Surrogate-model predictions

{"compound": "LuRh2 (111) (Fd-3m) covered by bismuth (0001) (R-3m)", "method": "surrogate r2SCAN+rVV10", "work of separation (WoS) [J m-2]": 1.68}
{"compound": "niobium diselenide (0001) (P63/mmc) covered by silicon ditelluride (10-10) (P-3m1)", "method": "surrogate r2SCAN+rVV10", "work of separation (WoS) [J m-2]": 0.26}
{"compound": "dimolybdenum carbide (111) covered by titanium (0001)", "method": "surrogate r2SCAN+rVV10", "remark": "this method has passed no lab check, and failed one on pairs that react", "interfacial cleavage energy [J m-2]": 4.9}
{"compound": "NiAl(110) on Nb2O5(110) (B-type pentoxide structure)", "method": "surrogate r2SCAN+rVV10", "remark": "this method failed a lab check: a work of adhesion's change between two substrates", "interfacial cleavage energy [J m-2]": 0.95}